Surrogate-model predictions

[ML-predicted HSE06] wurtzite ZnO, Li at an interstitial site directly beside the K-on-Zn substitution: binding energy (Fermi level at mid-gap) = 0.7 eV
[ML-estimated HSE06] zinc-blende GaAs (F-43m), As_Ga-V_Ga pair: complex binding energy for total charge +1 = 0.99 eV
[ML-estimated HSE06] crystalline InGaZnO4, with Ga and Zn ordered in rows, B_In-Re_Zn complex: binding energy (positive if they attract) (B_In(0) + Re_Zn(+3) → B_In–Re_Zn(+3)) = 0.48 eV
[ML-predicted HSE06] beta-Ga2O3 (C2/m), one Fe atom in an interstitial position adjacent to an extra Cr atom between lattice sites: binding energy (positive if they attract) (Fermi level at the host's own trapped hole's level) = -1.43 eV
[ML-predicted HSE06] β-Si₃N₄, iron dopant on a silicon site next to vanadium at an interstitial site: Eb (positive means attraction) for neutral defects = 4.78 eV
[estimated HSE06] sphalerite ZnSe, Fe at an interstitial site in the first coordination shell of the Be interstitial: complex binding energy for total charge 0 = 0.42 eV
[ML-HSE06] α-quartz SiO2 (P3221), S in place of one O atom paired with interstitial C: binding energy of the +2 complex = 1.25 eV
[estimated HSE06] diamond-cubic Ge, Ag_Ge substitution next to an extra, interstitial Ge atom: association energy for Ag_Ge(-1) + Ge_i(0) → Ag_Ge–Ge_i(-1) = 1.9 eV
[ML-estimated HSE06] bulk hexagonal BN, In substituting for B and O occupying one N site on neighbouring sites: binding energy (positive if they attract) (In_B(0) + O_N(+1) → In_B–O_N(+1)) = 1.55 eV
[surrogate HSE06] 4H-SiC, aluminum at a silicon site paired with an extra, interstitial iron atom: neutral binding energy = 2.74 eV
[ML-estimated HSE06] SiGe, ordered as zinc blende (the real alloy is random), nearest-neighbor pair of a V_Si vacancy and a Ru_Si substitution: binding energy (positive if they attract) (Ru_Si(0) + v_Si(-2) → Ru_Si–v_Si(-2)) = 0.79 eV
[ML-HSE06] α-Al2O3, single F atom replacing O adjacent to one Al atom in an interstitial position: energy gain upon F_O(+1) + Al_i(+1) → F_O–Al_i(+2) = 0.58 eV
[estimated HSE06] wurtzite GaN (P63mc), nearest-neighbour pair of Mn on the Ga sublattice and Cu occupying one Ga site: fixed-charge binding energy (q = 0) = 0.96 eV
[ML-predicted HSE06] C-type Y2O3, nearest-neighbour pair of O at an interstitial site and interstitial Co: binding energy when E_F lies at the conduction band's bottom = -0.22 eV
[ML-estimated HSE06] silicon, Cu_i defect and a single Co interstitial on neighbouring sites: reaction energy gain for Co_i(0) + Cu_i(0) → Co_i–Cu_i(0) = 0.64 eV
[surrogate HSE06] rhombohedral LaAlO3 (R-3c), complex of the Be-on-La substitution and one C atom in place of a host O atom at nearest-neighbour separation: binding energy (positive if they attract) (Be_La(-1) + C_O(+2) → Be_La–C_O(+1)) = 2.42 eV
[ML-HSE06] monoclinic HfO2, Cu replacing a Hf atom next to Li at a Hf site: binding energy when E_F lies at the conduction band's bottom = -1.38 eV
[estimated HSE06] litharge-type SnO, complex of Co at an interstitial site and the Cl-on-O substitution at nearest-neighbour separation: binding energy, neutral complex from neutral partners = -0.25 eV
[estimated HSE06] 2H-WSe2 (P63/mmc), nearest-neighbour configuration of Re substituting for W and one Ti atom in place of a host W atom: neutral binding energy = 1.35 eV
[estimated HSE06] diamond, As on C's site next to Zn on C's site: stabilization energy of the pair in As_C(+1) + Zn_C(-2) → As_C–Zn_C(-1) = 1.85 eV
[surrogate HSE06] monoclinic ZrO2, yttrium replacing a zirconium atom beside substitutional magnesium on the zirconium sublattice: binding energy in the neutral charge state = 0.94 eV
[ML-estimated HSE06] wurtzite AlN, magnesium replacing an aluminum atom beside substitutional arsenic on the nitrogen sublattice: binding energy of the pair in charge state -1 = -0.12 eV
[ML-HSE06] rock-salt MgO, chromium atom at an interstitial site beside aluminum at a magnesium site: binding energy (positive if they attract) (between neutral defects) = 0.62 eV
[estimated HSE06] zinc-blende GaSb, B_Ga-Be_i pair: binding energy (positive if they attract) (B_Ga(0) + Be_i(+2) → B_Ga–Be_i(+2)) = 0.09 eV
[ML-estimated HSE06] 2H-WS2, complex of Nb in place of one W atom and P in place of one S atom: binding energy (positive if they attract) (Nb_W(-1) + P_S(-1) → Nb_W–P_S(-2)) = -0.82 eV
[ML-estimated HSE06] cubic In2O3, Sn on In's site next to interstitial Be: reaction energy gain for Sn_In(+1) + Be_i(+2) → Sn_In–Be_i(+3) = -0.72 eV
[ML-predicted HSE06] zinc-blende InP (F-43m), As_In substitution paired with Mg on the In site: binding energy when E_F lies at mid-gap = 0.55 eV
[ML-HSE06] hexagonal La2O3 (P-3m1), interstitial F as a nearest neighbour of Be on the La sublattice: binding energy (positive if they attract) (Be_La(0) + F_i(0) → Be_La–F_i(0)) = 1.1 eV
[surrogate HSE06] zircon, ZrSiO4, oxygen vacancy beside zinc replacing a zirconium atom: binding energy for Zn_Zr(-1) + v_O(+2) → Zn_Zr–v_O(+1) = 1.69 eV
[ML-HSE06] zinc-blende CdTe (F-43m), interstitial K directly beside substitutional Ta on the Cd site: binding energy (positive if they attract) (Ta_Cd(+1) + K_i(+1) → Ta_Cd–K_i(+2)) = -0.24 eV
[ML-estimated HSE06] bulk 2H-MoS2, one Sc atom in place of a host Mo atom immediately neighbouring a single S vacancy: neutral-state association energy = 0.49 eV
[ML-predicted HSE06] tetragonal SrTiO3, interstitial Mn beside a La atom occupying a Sr site: binding energy (positive if they attract) (La_Sr(+1) + Mn_i(0) → La_Sr–Mn_i(+1)) = -0.03 eV